# Approximate values from a learned model for real and hypothetical materials

When Sm3Po3Bi3Pb (I4/mmm) is calculated with ML-r²SCAN+rVV10, the plasmonic figure of merit −ε′/ε″ at 633 nm is 0.02. We ran ML-r²SCAN+rVV10 on Ti₅Al₂C₃(0001) on a BaZnO₂(011̄2) substrate and found that its smallest cross-interface atomic separation is 1.98 Å. We ran ML-DFT (r2SCAN) on Y2BiSe2 (I4/mmm) and found that its imaginary dielectric function ε2 (interband only) at 0.75 eV is 1.36. We ran ML-DFT (r2SCAN) on Ba₂Zr₃InF₁₉ (P6₃, No. 173) (at 300 K) and found that its lattice thermal diffusivity (D_lat) is 0.387 mm²/s.